A fitted model's guesses for materials that may not exist:

Compound  Space group  Case  Method  Remark  Result
orthorhombic DyZr<sub>3</sub>N<sub>2</sub>  Pmma, #51  (120) facet  ML-r²SCAN  -  γ<sub>surf</sub> 1.76 J m-2
Cu3NiP4Ru4Se4  Cm  -  ML-r2SCAN+rVV10  -  shear modulus μ 56 GPa
melt-quenched amorphous Ge<sub>32</sub>Se<sub>62</sub>Si<sub>6</sub>  -  -  ML-r2SCAN+rVV10  a learned potential made the glass  elastic modulus (E) 17.2 GPa
orthorhombic Ca<sub>28</sub>Sn<sub>11</sub>  Imm2, #44  -  ML-r²SCAN  -  bare plasma frequency ω<sub>pl</sub> 0.81 eV
Ca2Ru3O8  C2/m  (110) surface, from the bulk band edges  ML-r²SCAN  -  valence band maximum below the vacuum level 4.65 eV
orthorhombic KAl<sub>2</sub>GeAs  Pnma, #62  germanium–arsenic anti-site defect pair, charge: 0  ML-r²SCAN  -  site-exchange energy for two neighboring atoms 0.52 eV
Ba5Pt2O9  P321  C on O's site  ML-HSE  further charges may be stable  trap level E<sub>t</sub> − E<sub>v</sub> (0/1-) 1.81 eV
Na4Li6Zn5Mo10O40  Cc  -  ML-r2SCAN+U  -  mean linear CTE at 300 K 13.3 ppm/K
amorphous Zr81H14N5 at 2.339 g/cm³  -  -  ML-r2SCAN+rVV10  a learned potential made the glass  elastic modulus (E) 87 GPa
MgMo3N4  R3m  -  ML-r2SCAN, quasi-harmonic to first order  -  r²SCAN orientation-averaged coefficient of linear thermal expansion at 300 K 5.0 ppm/K
Ba13InAgPt2Au10  Pmmn  (010) surface  ML-r²SCAN  -  work function 2.35 eV
orthorhombic Sr<sub>7</sub>LaCu<sub>4</sub>V<sub>4</sub>O<sub>24</sub>  Cmmm, #65  -  ML-r²SCAN  -  estimated electronic band gap 0.00 eV
InGaO3  R-3  (10-11) surface, from the bulk band edges  ML-r²SCAN  -  valence band maximum below the vacuum level 8.11 eV
orthorhombic Al<sub>2</sub>GeO<sub>5</sub>  Imm2, #44  Al vacancy hopping, ion charge: 2, path: the easiest  ML-HSE06 on a learned potential's paths  -  migration barrier 1.57 eV
NbS3  P-1  -  ML-HSE  -  estimated electronic band gap 1.00 eV
monoclinic Cr<sub>2</sub>In<sub>4</sub>Bi<sub>6</sub>O<sub>21</sub>  C2/c, #15  for T = 300 K  ML-r²SCAN  -  k<sub>L</sub> (no isotope scattering) 1.04 W/m-K